Crystal & Space group & Functional & Remark & Result \\
\hline
Ba3 Ca3 Li8 N12 Si4 & C2 & ML-HSE06 hybrid DFT & - & estimated energy band gap 3.1 eV \\
film of V$_{3}$B$_{2}$ on indium phosphide (110) & - & ML-r²SCAN with HSE06 band edges & this method failed a lab check & E$_{c}$ − E$_{F}$ at the interface 0.3 eV \\